- MnNiO<sub>2</sub> (10-14) surface in R-3m, no. 166, from the bulk band edges: ML-HSE06 IP 4.78 eV